# A fitted model's guesses for materials that may not exist

Within ML-r2SCAN, Sr4LaIr (I4/m) is found to have an interband ε2 (0.75 eV) of 36.
Within ML-r2SCAN, Cu3Bi2S2 (C2/m) is found to have an interband ε2 (0.75 eV) of 18.
Y3Ca3IrZn2 (P-62m) was studied in ML-r2SCAN, where its interband ε2 (0.75 eV) equals 44.
Within ML-r2SCAN, Au5Cu (Pmma) is found to have an interband ε2 (0.75 eV) of 11.